Surrogate-model predictions

Calculations on a nearest-neighbor pair of interstitial beryllium and copper replacing a gallium atom in β-Ga2O3 [C2/m] with estimated HSE06 (remark: shallow levels aren't counted) yield a ε(+2/+1) referenced to the valence band edge of 0.69 eV.
With estimated HSE06, we obtain for a single Be atom replacing Ga next to a single W atom replacing Ga in zinc-blende GaAs (remark: shallow levels aren't counted) a thermodynamic charge transition level (+1/0) from the valence band of 0.65 eV.
Calculations on a vacant Cu site paired with a Co atom at an interstitial site in cuprite Cu2O with ML-HSE06 (remark: shallow levels aren't counted) yield a ε(+1/0) above the valence band maximum of 1.38 eV.
Calculations on Mg replacing a B atom beside F in place of one N atom in bulk hexagonal BN with ML-HSE06 (remark: shallow levels aren't counted) yield a thermodynamic charge transition level (+1/0) from the valence band of 3.79 eV.
Calculations on the V_S-Be_i complex in cubic ZnS with ML-predicted HSE06 (remark: shallow levels aren't counted) yield a +2/0 thermodynamic level (from VBM) of 2.07 eV.
Calculations on a nearest-neighbor pair of zinc substituting for scandium and carbon substituting for scandium in cubic Sc2O3 with ML-predicted HSE06 (remark: shallow levels aren't counted) yield an energy of the +2/+1 transition above the valence band top of 0.79 eV.
With ML-predicted HSE06, we obtain for N on O's site next to interstitial C in cubic Y2O3 [Ia-3] (remark: shallow levels aren't counted) a -1/-3 charge-state transition energy above the VBM of 4.48 eV.
Calculations on a nearest-neighbor pair of indium on the zirconium site and germanium at a zirconium site in HfZrO4 [Pc] (an ordered alloy) with ML-predicted HSE06 (remark: shallow levels aren't counted) yield a location of ε(0/-1) above the valence band edge of 0.88 eV.
Calculations on fluorine at an interstitial site complexed with vanadium at a substitutional site in Ge with ML-predicted HSE06 (remark: shallow levels aren't counted) yield a transition level above valence band (0/-2) of 0.74 eV.
With estimated HSE06, we obtain for one Si atom in place of a host Ga atom and an extra Cl atom between lattice sites on neighbouring sites in wurtzite GaN (remark: shallow levels aren't counted) a +1/0 level relative to the VBM of 2.13 eV.
Calculations on Mg on the Zn sublattice next to a single Nb atom replacing Zn in wurtzite ZnO with ML-predicted HSE06 (remark: shallow levels aren't counted) yield a location of ε(+2/+1) above the valence band edge of 2.01 eV.
With estimated HSE06, we obtain for a single As atom replacing Hf and the Li interstitial on neighbouring sites in monoclinic HfO2 [P21/c] (remark: shallow levels aren't counted) a E(+2/0) − E_VBM of 3.03 eV.